Machine-learning estimates, not calculations

formula & symmetry & case & theory & result \\
\hline
monoclinic HfO$_2$ & P2$_1$/c & pair made of Mg replacing Hf and Cr at an interstitial site (Mg$_{Hf}$–Cr$_{i}$) & estimated HSE06 hybrid DFT & E$_b$ for (Mg$_{Hf}$–Cr$_{i}$)$^{2+}$ from Mg$_{Hf}^{2-}$ + Cr$_{i}^{4+}$ (> 0 is attractive) 3.3 eV \\
InP & - & pair made of Na replacing In and F at an interstitial site (Na$_{In}$–F$_{i}$) & ML-HSE06 hybrid DFT & E$_b$ for neutral pair from neutral constituents (> 0 is attractive) 1.39 eV \\